| formula | space group | functional | shear wave velocity [km/s] |
|---|---|---|---|
| orthorhombic CaMn4CoGe4 | #65 | ML-r²SCAN | 3.02 |
| tetragonal V5Mo4Ni | #123 | ML-r²SCAN | 2.82 |
| NiMgSe2 | P4/mmm | ML-r²SCAN | 3.06 |
| monoclinic TiHAsO3 | #9 | ML-r2SCAN+rVV10 | 2.64 |
| orthorhombic Mo3Ca4Si4 | #71 | ML-r²SCAN | 3.25 |
| triclinic Pb13H14AgClN2O4S2 | #2 | ML-r2SCAN+rVV10 | 1.164 |
| tetragonal ZrMnGe | #139 | ML-r²SCAN | 3.37 |
| trigonal Ba6SrC2O12F8 | #149 | ML-r²SCAN | 2.20 |
| monoclinic NaCaCoWO6 | #4 | ML-r2SCAN+U | 3.71 |
| hexagonal Ra2Al16Sb20AsN2 | #188 | ML-r2SCAN+rVV10 | 2.32 |
| rhombohedral Sc8P3NSe4 | #166 | ML-r²SCAN | 3.98 |
| tetragonal Ta4CuPd2AuC | #123 | ML-r²SCAN | 2.42 |